According to an ML model of a learned potential, amorphous Ge25Al9As8S58 has a ρ_mass of 2.9 g/cc.